formula & space group & functional & ion-clamped dielectric constant \\
\hline
orthorhombic Ba2GaTe5Y & No. 36 & ML-DFT-HSE06 & 7.23 \\
monoclinic CuPbS3Y & No. 4 & ML-r²SCAN and r²SCAN+rVV10 & 8.4 \\
monoclinic Cu4Ga4Se7Te & No. 3 & ML-DFT-HSE06 & 7.99 \\
Y2HfMoO8 & I-4 & ML-DFT-HSE06 & 4.29 \\
CaYbTaO5 & P21 & ML-r²SCANh & 3.78 \\
monoclinic scandium oxyiodide & No. 14 & ML-PBEsol+U & 4.97 \\
Ga3IrO6 & P21/m & ML-DFT-HSE06 & 4.30 \\
tetragonal CdSe4SnTl2 & No. 121 & ML-DFT-r2SCAN & 8.6 \\